Crystal, Symmetry, System, Theory, Result
Nb2Cu2B, "Cmcm, No. 63", -, ML-LDA, E_f -0.3 eV/atom
"hexagonal CdSe (11-20)/Cu2O (111) heterostructure, lattice match 3", -, -, ML-r2SCAN+rVV10 with HSE06 band edges, valence band step from Cu2O to CdSe -0.5 eV
ZnGeSb2, Pna21, (210) surface, ML-RPBE, DFT-RPBE adsorption energy E_ads of H 0.2 eV
Ir5Pt6Co4(0001) slab, "P-3m1, No. 164", -, an ML model of the study of adsorption in HSE06+D4 (starting from r2SCAN's structures), energy of adsorption of hydrogen from D4-corrected HSE06 -0.4 eV